Machine-learning estimates:

crystal; space group; case; theory; remark; result
Fe7Ag6Bi3F28; Cm; -; ML-r²SCAN; -; predicted band gap 0.06 eV
Li2InAlSe4; I-4; -; ML-r2SCAN and r2SCAN+rVV10; -; static dielectric constant 7.6
Y2Mo4O15; P21/c; Cl on O's site, in the growth that favours it most; ML-r2SCAN with HSE06 band edges; further charges may be stable; formation energy with Fermi level in mid gap 0.63 eV
Ga6Ba2O11; Pnnm; Sn(Ga); ML-HSE06; further charges may be stable; transition level above valence band (+1/0) 4.42 eV
glassy Ge0.78Sr0.17Zr0.05O1.83; -; -; ML-r2SCAN+rVV10; a learned potential made the glass; formation energy -2.06 eV/atom
InS2; Pa-3; -; ML-r²SCAN; without LO-TO splitting; highest zone-center phonon frequency 422 cm-1
Ir4MnCa2Si3; Pm; -; ML-r²SCAN; -; phonon-limited resistivity at 300 K 73 μΩ cm
glassy Si0.41Sr0.3Al0.29O1.555; -; -; ML-r²SCAN; a learned potential made the glass; static dielectric constant 7.9
SnRh2Ca8; C2/m; -; ML-r²SCAN; -; predicted band gap 0.00 eV
Mo with Ni in solid solution (500 K); -; -; ML-r²SCAN; -; free energy of segregation to grain boundaries -1.24 eV
PdZr; Pm-3m; (221) face; ML-r²SCAN; -; work function 3.59 eV
CuAl2PS2; I-4m2; -; ML-r²SCAN; without LO-TO splitting; highest zone-center phonon frequency 493 cm-1
Ga2MgSiAs4; I-42m; Au(Mg), optimal growth conditions for forming the defect; ML-r2SCAN with HSE06 band edges; further charges may be stable; formation energy with Fermi level in mid gap 0.72 eV
Sr0.5Ca0.5Hf0.75Sn0.25O3/Ba0.5Pb0.5HfO3 interface (substrate: Ba0.5Pb0.5TiO3(001)); -; -; an ML model of a dielectric-dependent hybrid with spin–orbit coupling; this method failed a lab check; electron barrier from the first layer into the second -1.68 eV
Ag3Na5S4; R3; -; ML-r2SCAN and r2SCAN+rVV10; -; static dielectric constant 8.7
Li2Te; Fm-3m; (331) surface, from the bulk band edges; ML-r2SCAN+rVV10; -; ionization energy 5.17 eV
amorphous Hf56Te24N20 oxide; -; -; ML-r²SCAN; a learned potential made the glass; static dielectric constant 16.4
amorphous P34Si27Zn22Ni17 oxide; -; -; ML-r²SCAN; a learned potential made the glass; static dielectric constant 6.11
SrSnO3/Ba0.5Ca0.5ZrO3 interface (substrate: SrSnO3(001)); -; -; an ML model of a dielectric-dependent hybrid with spin–orbit coupling; this method failed a lab check; hole barrier from the first layer into the second -0.16 eV
ZnPSe3 homobilayer; -; -; ML-r2SCAN+rVV10; this method failed a lab check; work of separation 0.260 J/m²
Pd8VTi2; C2/m; -; ML-r²SCAN; -; plasma frequency 2.26 eV
Zr2Ca3Ge5; Pnma; (013) face; ML-r²SCAN; -; work function 3.47 eV
amorphous Mg61Sb27Al12 oxide; -; -; ML-r²SCAN; a learned potential made the glass; predicted gap with tail states 3.13 eV
SnReO3; R-3; temperature: 300; ML-r2SCAN+rVV10; -; mean lattice thermal conductivity with one isotope of each element at 300 K by the Boltzmann equation in r2SCAN 13.2 W/(m K)
Mg5Au6In; Immm; -; ML-r²SCAN; -; shear modulus 28.4 GPa
SbHSe2O6; Cc; -; ML-r2SCAN+rVV10; without LO-TO splitting; highest zone-center phonon frequency 3077 cm-1
Cr(110) on LaGaO3(100) (orthorhombic perovskite structure); -; -; ML-r2SCAN+rVV10 with HSE06 band edges; -; electron barrier 1.34 eV
crystalline AgPt on top of amorphous HfO2, with 4.5 interfacial O atoms per nm²; -; -; ML-r²SCAN; a learned potential made the glass; unrelaxed work of separation 2.39 J/m²
amorphous Si73N27 at 1.514 g/cm³; -; -; ML-r2SCAN+rVV10; a learned potential made the glass; Young's modulus 54 GPa
Cd2Sn2AsP3; C2; C on As's site, in the growth that favours it most; ML-r2SCAN with HSE06 band edges; further charges may be stable; formation energy with Fermi level in mid gap 2.89 eV
GaGd3S6; Cmme; temperature: 300; ML-r2SCAN+rVV10; -; mean lattice thermal conductivity with one isotope of each element at 300 K by the Boltzmann equation in r2SCAN 3.03 W/(m K)
Bi2TiMg6La4O17; P21/c; -; ML-r²SCAN; -; static dielectric constant 30.7